Predictions of a model fitted to DFT for real and hypothetical materials (not simulated directly).

ML-DFT-r2SCAN run on 50ZrO2·40SiO2·10SnO2 glass (remark: a learned potential made the glass) finished: static dielectric constant = 12
ML-r2SCAN+rVV10 run on monolayer WS2/Ag(110) finished: unrelaxed work of separation = 0.7 J/m²
ML-DFT-r2SCAN run on monoclinic Sc6ThSe8 [C2/m] finished: predicted band gap = 0.0 eV
ML-r2SCAN+rVV10 run on HfO(C2O4) [Pnna] finished: mean electron effective mass = 1.9 electron masses